Approximate values from a learned model for known or invented materials (not calculations):

ML-r2SCAN meta-GGA predicts that amorphous ZrO$_2$ with a crystalline Au$_3$Cu overlayer, with 7 interfacial O atoms per nm² (remark: a learned potential made the glass; this method failed a lab check) has an effective work function of 6.19 eV.
ML-HSE06 hybrid DFT gives a substitutional Mg impurity at the Ga site in AgGaTeS in Cc (remark: further charges may be stable) a transition level above valence band (0/-1) of 0.03 eV.
ML-HSE06 + spin-orbit coupling gives AlAs0.1875P0.8125/InSb on AlP0.8125Sb0.1875(110) (remark: this method failed a lab check) a hole barrier from the first layer into the second of -2.25 eV.
ML-r2SCAN meta-GGA predicts that SrLaNiAu$_2$ in Cmcm has a shear modulus of 19.6 GPa.
ML-r²SCAN+rVV10 predicts that TaHfCSe2 in P3m1 has a plasma frequency of 3.72 eV.
ML-r²SCAN+rVV10 predicts that RbLiAl$_2$Cl$_8$ in Cmcm has a hole mass of 5.1 m_e.
ML-HSE06 + spin-orbit coupling predicts that In$_{0.625}$Ga$_{0.375}$As$_{0.9375}$P$_{0.0625}$/HgZnSe (56.25% Hg) (substrate: InP(001)) (remark: this method failed a lab check) has a hole barrier from the first layer into the second of 0.37 eV.
ML-r²SCAN+D3 predicts that amorphous S$_{49}$Sb$_7$Si$_{21}$Te$_{23}$ (remark: a learned potential made the glass) has a predicted gap without tail states of 1.78 eV.